Output of a DFT surrogate for known or invented materials (not simulated directly)

According to ML-r2SCAN, Sr2Si4AsPd4Pt4 in Cm has a predicted band gap of 0.00 eV.